an ML model of the study of a defect (r2SCAN, against HSE06's band edges) predicts that Mo on Ga's site in In3GaP4 (space group P-43m) (remark: further charges may be stable) has a defect's formation energy in mid-gap, under the growth that favours it of 2.08 eV.